Surrogate-model predictions for possibly hypothetical materials

TiTe contact to AlN(0001) | ML-r2SCAN with HSE06 band edges (remark: this method failed a lab check) | electron barrier: 1.53 eV
Ir2P on InAlAs2(001) | ML-r2SCAN with HSE06 band edges (remark: this method failed a lab check) | electron barrier: 0.57 eV
Fe₃Si contact to AlGaN₂(0001) | ML-r2SCAN with HSE06 band edges (remark: this method failed a lab check) | electron barrier: 1.85 eV
α-FeSi₂ contact to c-BN(110) | ML-r2SCAN with HSE06 band edges (remark: this method failed a lab check) | electron barrier: 2.94 eV
YNi₃ contact to AlSb(110) | ML-r2SCAN with HSE06 band edges (remark: this method failed a lab check) | electron barrier: 0.73 eV
Pb contact to H-terminated diamond(001) | ML-r2SCAN with HSE06 band edges (remark: this method failed a lab check) | electron barrier: 4.91 eV
VNi₃ contact to SiGe(001) | ML-r2SCAN with HSE06 band edges (remark: this method failed a lab check) | electron barrier: 0.68 eV
TaSn₂ contact to AlAs(001) | ML-r2SCAN with HSE06 band edges (remark: this method failed a lab check) | electron barrier: 0.98 eV